compound & method & remark & W_sep [J/m²] \\
\hline
CuBSe₂(101) [I4̄2d] with a CoSi₂(110) [Fm3̄m] overlayer & ML-r²SCAN+rVV10 & this method failed a lab check & 1.57 \\
CuInS₂(110) [I4̄2d] with a LaNbO₄(010) [C2/c] overlayer, fit 2 & ML-r²SCAN+rVV10 & this method failed a lab check & 0.74 \\
Ba₄Ta₂O₉(0001) [P6₃/m] with a Zn(0001) [P6₃/mmc] overlayer & ML-r²SCAN+rVV10 & this method failed a lab check & 0.55 \\
MgAl₂O₄(111) [Fd3̄m] with an YOF(0001) [R3̄m] overlayer, fit 2 & ML-r²SCAN+rVV10 & this method failed a lab check & 1.48 \\
ScPO₄(110) [I4₁/amd] with a Mg₃NF₃(100) [Pm3̄m] overlayer & ML-r²SCAN+rVV10 & this method failed a lab check & 0.74 \\
Sb(0001) [R3̄m] with a TiSi(110) [Pnma] overlayer & ML-r²SCAN+rVV10 & this method failed a lab check & 1.08 \\
Ga₂O₃(100) [C2/m] with an YSe(100) [Fm3̄m] overlayer & ML-r²SCAN+rVV10 & this method failed a lab check & 1.01 \\
GdAlO₃(100) [Pnma] with a CdO(100) [Fm3̄m] overlayer & ML-r²SCAN+rVV10 & this method failed a lab check & 1.27 \\
AlAs(110) [F4̄3m] with a Ti₈C₅(011̄2) [R3̄m] overlayer & ML-r²SCAN+rVV10 & this method failed a lab check & 1.85 \\
NaF(100) [Fm3̄m] with a V₃Sb(111) [Pm3̄n] overlayer & ML-r²SCAN+rVV10 & this method failed a lab check & 0.80 \\
TaB₂(101̄1) [P6/mmm] with an InPO₄(011) [Cmcm] overlayer & ML-r²SCAN+rVV10 & this method failed a lab check & 1.37 \\
SrZnO₂(100) [Pnma] with a SrBr₂(001) [P4/n] overlayer, fit 2 & ML-r²SCAN+rVV10 & this method failed a lab check & 0.88 \\